Estimated by a model fitted to DFT

P-6m2 WC(10-10) on I-43d Y2C3(100) was studied in estimated r2SCAN+rVV10, where its work of separation equals 3.04 J/m². Within estimated r2SCAN+rVV10, P3121 GeO2(10-10) on P21 HfZrO4(102) [ferroelectric hafnia (210)] is found to have a work of separation of 2.89 J/m².